Estimates, from a fitted model

Columns: ML-estimated Debye temperature Θ_D [K]; ML-estimated formation enthalpy [eV/atom]; ML-estimated highest phonon frequency ω_max [cm⁻¹]; ML-estimated linear thermal expansivity [ppm/°C]; ML-estimated volume modulus [GPa]
intermetallic GdZrTi = 235, -0.08, 200, 9, 65
intermetallic CaPd (Pm-3m, #221) = 235, -0.67, 160, 20, 62
KSm3F10 = 343, -4.22, 480, 17, 78
silver bismuth telluride Ag9BiTe6 = 139, -0.14, 170, 21, 46.8
titanium manganese germanide TiMnGe (P-62m, #189) = 445, -0.56, 320, 13, 131
CFe2Si2Tb2 = 400, -0.67, 570, 10, 126
Co0.98Mn1.02CrGa = 414, -0.20, 260, 14, 150
intermetallic Er0.05Nb0.95 (Im-3m, #229) = 263, -0.03, 230, 7.7, 165
nickel tungsten silicide Ni2WSi = 327, -0.34, 360, 10, 240
intermetallic AlOs2 = 400, -0.23, 350, 7.3, 297
cerium nickel arsenide CeNiAs3 = 293, -0.85, 260, 13, 98
SrMg2As2 (P-3m1) = 345, -1.08, 270, 14, 48.6
cesium zinc telluride Cs6ZnTe4 = 106, -1.16, 150, 32, 13.2
intermetallic PrPd2Al9 = 408, -0.52, 370, 14, 98
strontium aluminum gold germanide SrAl0.9Au0.1Ge = 287, -0.55, 370, 15, 52
ordered Al0.5Ga0.5 = 324, -0.04, 300, 20, 67